Formula, Space group, Method, Electronic dielectric constant
GeMn2F6, No. 136, ML-r2SCAN+U and HSE06, 2.52